Estimated by a model fitted to DFT

1. Ga₂O₃ [C2/m], migration of the vanadium interstitial, β-phase, 5+ charge state: ML-predicted DFT (r2SCAN) migration barrier 1.37 eV
2. cuprite Cu2O, Ru in interstitial configuration in the +2 charge state: estimated r2SCAN migration barrier 0.96 eV
3. bixbyite In2O3, interstitial Se atoms in the +2 charge state: ML-r2SCAN kinetic barrier to long-range diffusion 1.34 eV
4. BN [P63/mmc], interstitial Co in the +2 charge state, hexagonal: ML-estimated r2SCAN diffusion barrier 0.37 eV
5. Sc2O3 [Ia-3], migration of interstitial germanium, bixbyite, charge -2: ML-estimated HSE06 migration energy 1.46 eV
6. ZrSiO4, mobile interstitial Zn in the 0 charge state, zircon-type: ML-estimated HSE06 migration energy 0.38 eV
7. ZnO [P63mc], Zr on Zn moving with a neighbouring V_Zn carrying total charge 0, wurtzite: ML-predicted r2SCAN hopping barrier for long-range diffusion 1.41 eV
8. TiO2, As atom at an interstitial site, q = -1, rutile: ML-estimated r2SCAN hopping barrier for long-range diffusion 1.07 eV